Surrogate-model predictions

Formula; Method; Remark; W_sep [J m-2]
Ce(111)/matlockite-type LaOBr(001); ML-r2SCAN+rVV10; this method failed a lab check: a work of adhesion's change between two substrates; 0.7
Co(101̄1) [P6₃/mmc]/NbB₂(101̄1) [P6/mmm] stack; ML-r2SCAN+rVV10; -; 3.8
ZrMo₂(111) [Fd3̄m]/YAg(111) [Pm3̄m] stack; ML-r2SCAN+rVV10; -; 3.9
Nb₃S₄(101̄0) [P6₃/m]/Pt(111) [Fm3̄m] stack; ML-r2SCAN+rVV10; -; 2.4
P-3m1 Ni2In3(0001) on P21/m ZrSe3(001); ML-r2SCAN+rVV10; this method failed a lab check: work of separation; 0.8
Pm-3m BaMoO3(100) on P63/mmc CuAlO2(10-10); ML-r2SCAN+rVV10; this method failed a lab check: work of separation; 1
Ti₃InN(111) [Pm3̄m]/WC(112̄0) [P6̄m2] stack; ML-r2SCAN+rVV10; -; 5.6
CdTe(111)B [F4̄3m]/Mg₃Sb₂(101̄1) [P3̄m1] stack; ML-r2SCAN+rVV10; -; 0.8
CaS(100) [Fm3̄m]/SrCaSi(001) [Pnma] stack; ML-r2SCAN+rVV10; -; 0.7
PdGe(101) [Pnma]/Cs₂S(001) [Pnma] stack; ML-r2SCAN+rVV10; this method failed a lab check: work of separation; 0.7
Al(110) [Fm3̄m]/BaCu₄S₃(011) [Cmcm] stack; ML-r2SCAN+rVV10; this method failed a lab check: work of separation; 1.3
BaZrN₂(001) [P4/nmm]/SrHfO₃(010) [Pnma] stack; ML-r2SCAN+rVV10; -; 2.7
VB₂(101̄2) [P6/mmm]/Zr₂InN(0001) [P6₃/mmc] stack; ML-r2SCAN+rVV10; -; 4.4
Al(100) [Fm3̄m]/ScF₃(110) [Pm3̄m] stack; ML-r2SCAN+rVV10; this method failed a lab check: work of separation; 0.4
Ag(100) [Fm3̄m]/MoGe₂(101) [Pnma] stack; ML-r2SCAN+rVV10; -; 2.1
LuS(100) [Fm3̄m]/TaN(101̄1) [P6̄2m] stack; ML-r2SCAN+rVV10; -; 2.3
TaRu(101) [P4/mmm]/CdTe(111)A [F4̄3m] stack; ML-r2SCAN+rVV10; this method failed a lab check: work of separation; 1.6
Er₂O₂Se(0001) [P3̄m1]/InS(010) [Pnnm] stack; ML-r2SCAN+rVV10; -; 0.9
Fm-3m InTe(100) on I4/mmm In(101); ML-r2SCAN+rVV10; -; 0.7
PrMg₂(100) [Fd3̄m]/RuAl(110) [Pm3̄m] stack; ML-r2SCAN+rVV10; -; 3.1
SrN₂O₆(100) [Pa3̄]/CsPbCl₃(100) [Pm3̄m] stack; ML-r2SCAN+rVV10; -; 0.4
Pd(100) [Fm3̄m]/TmIn₃(100) [Pm3̄m] stack; ML-r2SCAN+rVV10; -; 3.9
CoSi₂(111) [Fm3̄m]/NaCl(100) [Fm3̄m] stack; ML-r2SCAN+rVV10; this method failed a lab check: work of separation; 0.3
MnIr(112) [P4/mmm]/HfO₂(100) [Pca2₁] stack; ML-r2SCAN+rVV10; this method failed a lab check: work of separation; 1.8